FeCuAl (P4/nmm), (102) surface; ML-r²SCAN; WF 4.6 eV
amorphous Ge26S58Se16; ML-r2SCAN+D3 (remark: a learned potential made the glass); estimated gap without tail states 2.3 eV
Bi2Sn2O7 (Fd-3m); ML-r2SCAN, without spin-orbit coupling, over all directions; CBM effective mass 0.6 m₀
Sr2YbPaO6 (Pc), at 300 K; ML-r²SCAN; lattice contribution to thermal conductivity in the isotopically pure limit 2.4 W/m-K